BaSrAl2In2O8 [C2/m] by ML-r²SCAN shifted to the HSE06 gap → refractive index at 589 nm 1.85